Surrogate-model predictions for possibly hypothetical materials (not first-principles results)

formula & symmetry & theory & remark & result \\
\hline
a-(Nb₂O₅)₀.₃₀₆(ZrO₂)₀.₃₈₇(Sc₂O₃)₀.₁₅₃(Y₂O₃)₀.₁₅₃ & - & ML-r2SCAN with HSE06's shift & a learned potential made the glass; this method failed a lab check & predicted Tauc optical gap 4.46 eV \\
orthorhombic MoGe₂(001) contact on orthorhombic NdBO₃(100) & - & ML-r2SCAN+rVV10 with HSE06 band edges & this method failed a lab check; 4f levels left out & n-type Schottky barrier 2.46 eV \\
Ba₃Mo/a-Al₂O₃ gate stack & - & ML-DFT (r2SCAN) & a learned potential made the glass & unrelaxed Wad 2.42 J m⁻² \\
a-As₃₃Sb₇Se₁₆S₄₄ (at.%) & - & ML-r2SCAN+D3 & a learned potential made the glass & energy of formation (E_form) -0.06 eV/atom \\
HgBa₃Te₄(001) surface & P-4m2, tetragonal & ML-r2SCAN+rVV10 & - & surface energy σ 0.37 J m⁻² \\
Ti host with Pb solute at T = 550 K & - & ML-DFT (r2SCAN) & - & segregation free energy at grain boundaries (ΔF_seg) -0.35 eV \\
Cr₂H₁₈C₃₀BrO₆F & P-1, triclinic & ML-r2SCAN+rVV10 & - & predicted Eg 2.06 eV \\
Si₃As₂P(20-1) surface & C2/m, monoclinic & ML-RPBE & - & E_ads(H) from RPBE 1.35 eV \\